Surrogate-model predictions.

At the ML-r²SCAN+rVV10 level, KTl4Cl5 (Immm) shows a hole density of states mass of 1.30 m_e.
According to ML-r²SCAN+U, ScFe2MnSm2Ba2O11 (P2_1, #4) has a hole density of states mass of 4.4 m_e.
At the ML-r²SCAN+rVV10 level, C2H2SrClN3S (Pbcn, #60) shows a hole density of states mass of 7.0 m_e.
According to ML-r2SCAN, Cd5RbKP4 (Cmcm, #63) has a hole density of states mass of 1.15 m_e.
According to ML-r²SCAN+rVV10, PbAs2F12 (P-4m2, #115) has a hole density of states mass of 4.4 m_e.
According to ML-r²SCAN+rVV10, BeAlO3H (R3m, #160) has a hole density of states mass of 4.8 m_e.
At the ML-r2SCAN level, Pt3Ra2S8 (R-3m, #166) shows a hole density of states mass of 3.40 m_e.
At the ML-r2SCAN level, Nb2Li3Na3O8 (Cmc2_1, #36) shows a hole density of states mass of 14.0 m_e.
According to ML-HSE06+SOC, cobalt triphosphide skutterudite has a hole density of states mass of 0.200 m_e.
According to ML-r²SCAN+rVV10, RaSeO2 (P-421m) has a hole density of states mass of 4.2 m_e.
According to ML-r²SCAN+U, Po6(S3O10)(S2O7)2 (P21/m) has a hole density of states mass of 5.0 m_e.
At the ML-r²SCAN+rVV10 level, VRbH2Br2Cl6 (P-1, #2) shows a hole density of states mass of 4.2 m_e.